{"formula": "P21/c Pd7Se2(100) on P63/mmc BaAgSb(0001)", "xc": "ML-r²SCAN+rVV10 with HSE06 band edges", "remark": "this method failed a lab check", "electron barrier height [eV]": 0.75}
{"formula": "Er (10-11) [P6_3/mmc] on BaTe (100) [Fm-3m]", "xc": "ML-r²SCAN+rVV10 with HSE06 band edges", "remark": "this method failed a lab check; 4f levels left out", "electron barrier height [eV]": 0.04}
{"formula": "Sc2C (01-11) [P-3m1] on GdNbO4 (010) [C2/c]", "xc": "ML-r²SCAN+rVV10 with HSE06 band edges", "remark": "this method failed a lab check; 4f levels left out", "electron barrier height [eV]": 0.55}
{"formula": "Ac (100) [Fm-3m] on AlGaAs2 (001) [P-4m2] [zincblende (100)]", "xc": "ML-r²SCAN+rVV10 with HSE06 band edges", "remark": "this method failed a lab check", "electron barrier height [eV]": 0.78}
{"formula": "V (110) [Im-3m] on Si2CN4 (100) [Aea2]", "xc": "ML-r²SCAN+rVV10 with HSE06 band edges", "remark": "this method failed a lab check", "electron barrier height [eV]": 2.71}
{"formula": "Na (110) [Im-3m] on MgSb2O6 (101) [P4_2/mnm]", "xc": "ML-r²SCAN+rVV10 with HSE06 band edges", "remark": "this method failed a lab check", "electron barrier height [eV]": -0.12}
{"formula": "TaB (010) [Cmcm] on BiCuS2 (100) [Pnma], coincidence cell 3", "xc": "ML-r²SCAN+rVV10 with HSE06 band edges", "remark": "this method failed a lab check", "electron barrier height [eV]": 0.28}
{"formula": "ThGe (100) [Fm-3m] on BaO2 (001) [I4/mmm]", "xc": "ML-r²SCAN+rVV10 with HSE06 band edges", "remark": "this method failed a lab check", "electron barrier height [eV]": 1.78}
{"formula": "Co2MnGe (100) [Fm-3m] on SrH2 (100) [Pnma]", "xc": "ML-r²SCAN+rVV10 with HSE06 band edges", "remark": "this method failed a lab check", "electron barrier height [eV]": 1.36}
{"formula": "TaO2 (100) [P4_2/mnm] on BaO (100) [Fm-3m]", "xc": "ML-r²SCAN+rVV10 with HSE06 band edges", "remark": "this method failed a lab check", "electron barrier height [eV]": 2.38}
{"formula": "Cmcm NbB(010) on P63/mmc MoSe2(0001), fit 2", "xc": "ML-r²SCAN+rVV10 with HSE06 band edges", "remark": "this method failed a lab check", "electron barrier height [eV]": 0.51}
{"formula": "Hf5Si3 (10-10) [P6_3/mcm] on TeO3 (0001) [R-3c]", "xc": "ML-r²SCAN+rVV10 with HSE06 band edges", "remark": "this method failed a lab check", "electron barrier height [eV]": -0.25}
{"formula": "Al (110) [Fm-3m] on Sr2ZnN2 (001) [I4/mmm]", "xc": "ML-r²SCAN+rVV10 with HSE06 band edges", "remark": "this method failed a lab check", "electron barrier height [eV]": 0.34}
{"formula": "TiAl3 (112) [I4/mmm] on BiOCl (001) [P4/nmm]", "xc": "ML-r²SCAN+rVV10 with HSE06 band edges", "remark": "this method failed a lab check", "electron barrier height [eV]": -0.40}
{"formula": "Ta2N (10-10) [P-31m] on WO3 (001) [P4/nmm]", "xc": "ML-r²SCAN+rVV10 with HSE06 band edges", "remark": "this method failed a lab check", "electron barrier height [eV]": -0.92}
{"formula": "W (110) [Im-3m] on WSe2 (0001) [P6_3/mmc]", "xc": "ML-r²SCAN+rVV10 with HSE06 band edges", "remark": "this method failed a lab check", "electron barrier height [eV]": 0.61}